ML estimates for known or invented materials (not simulated directly):

## LaCuO₃(01-12) [R-3c]/holmium oxide (110) [Ia-3]
ML-r²SCAN+rVV10 with HSE06 band edges results
remark: this method failed a lab check; 4f levels left out
n-type Schottky barrier height: 3.5 eV

## MgCu₂(111) [Fd-3m]/gallium antimonide (100) [F-43m], coincidence cell 2
ML-r²SCAN+rVV10 with HSE06 band edges results
remark: this method failed a lab check
n-type Schottky barrier height: 0.5 eV

## Cmcm TiSi2(021) on C2/c ZnSiO3(010)
ML-r²SCAN+rVV10 with HSE06 band edges results
remark: this method failed a lab check
n-type Schottky barrier height: 1.3 eV

## Fd-3m NdMg2(100) on P4mm BaTiO3(100)
ML-r²SCAN+rVV10 with HSE06 band edges results
remark: this method failed a lab check; 4f levels left out
n-type Schottky barrier height: 0.0 eV

## Fm-3m LaBi(100) on R-3m Ba3P2O8(0001), fit 2
ML-r²SCAN+rVV10 with HSE06 band edges results
remark: this method failed a lab check
n-type Schottky barrier height: 3.5 eV

## niobium-germanium(100) [Pm-3n]/tellurium dioxide (101) [P4₁2₁2]
ML-r²SCAN+rVV10 with HSE06 band edges results
remark: this method failed a lab check
n-type Schottky barrier height: 1.5 eV

## Pt₂Te₃(0001) [R-3m]/praseodymium oxytelluride (102) [I4/mmm]
ML-r²SCAN+rVV10 with HSE06 band edges results
remark: this method failed a lab check; 4f levels left out
n-type Schottky barrier height: 2.2 eV

## C2/m Pt3Si(110) on F-43m ZnSe(100)
ML-r²SCAN+rVV10 with HSE06 band edges results
remark: this method failed a lab check
n-type Schottky barrier height: 1.5 eV

## lanthanum monosulfide (100) [Fm-3m]/cadmium selenide (110) [F-43m]
ML-r²SCAN+rVV10 with HSE06 band edges results
remark: this method failed a lab check
n-type Schottky barrier height: -0.3 eV

## HfW₂(111) [Fd-3m]/SmSF(001) [P4/nmm]
ML-r²SCAN+rVV10 with HSE06 band edges results
remark: this method failed a lab check; 4f levels left out
n-type Schottky barrier height: -0.2 eV

## Fm-3m Au(111) on P42/mnm FeF2(101)
ML-r²SCAN+rVV10 with HSE06 band edges results
remark: this method failed a lab check
n-type Schottky barrier height: 2.2 eV

## I-43d Cu15Si4(110) on Pa-3 MgTe2(100)
ML-r²SCAN+rVV10 with HSE06 band edges results
remark: this method failed a lab check
n-type Schottky barrier height: 1.0 eV